Estimates for ideal, clean interfaces

Formula & Theory & Remark & Work of separation [J m-2] \\
\hline
P-3m1 Sc2C(01-11) on P21/m TaSe3(001) & ML-predicted r2SCAN+rVV10 & - & 2.05 \\
cubic Ba2MgWO6(100)/cubic CaS(100) & ML-predicted r2SCAN+rVV10 & - & 1.55 \\
trigonal Co2AlSi2(0001)/cubic YSe(100) & ML-predicted r2SCAN+rVV10 & - & 2.13 \\
L12 VRh3(100)/hexagonal YGa2(10-11) & ML-predicted r2SCAN+rVV10 & - & 3.78 \\
hexagonal LaGa2(10-12)/cubic KCl(100) & ML-predicted r2SCAN+rVV10 & this method failed a lab check: work of separation & 0.48 \\
bcc Ta(100)/β-FeSi2(110) & ML-predicted r2SCAN+rVV10 & this method failed a lab check: work of separation & 4.48 \\
hexagonal Pt2B(10-10)/hexagonal WN(10-12) & ML-predicted r2SCAN+rVV10 & - & 4.27 \\
Pna21 ZnGeN2(100) on Fm-3m Na2O(111) & ML-predicted r2SCAN+rVV10 & - & 1.09 \\
cubic HoTl(111)/cubic Fe4N(111) & ML-predicted r2SCAN+rVV10 & - & 3.34 \\
R-3 Pd20Te7(01-12) on P3121 IrGe4(10-10) & ML-predicted r2SCAN+rVV10 & - & 2.47 \\
orthorhombic PbBr2(001)/hexagonal BaAgSb(0001) & ML-predicted r2SCAN+rVV10 & - & 0.77 \\
rhombohedral Sb(0001)/rutile IrO2(110) & ML-predicted r2SCAN+rVV10 & - & 1.24 \\